Estimates, from a fitted model

Columns: ML-estimated Debye temperature [K]; ML-estimated total thermal conductivity [W m⁻¹ K⁻¹]
CeCo0.16Ni0.64Bi2 is 180, 1.7
orthorhombic RuSb0.5Ge1.5 [Pnnm] is 380, 7.0
Zn3K2S4O12 is 290, 1.5
Ba2LiAlSn2 is 220, 1.2
FeZrP is 470, 9
Ir0.77Pd1.23 is 350, 79
Co3Sr4O10 is 400, 2.0
YCu2Bi2Se2Mn4 is 210, 1.6
V0.59Fe0.41 is 490, 16
SnCr2Mo is 410, 15
NiCaSmO4 is 440, 2.6
Na3Sc2SbS6 is 330, 1.4
NbScZr is 260, 16
Mg38Yb9 is 280, 39
Ce2CoAl8 is 400, 10
CoTb4Se12 is 230, 1.2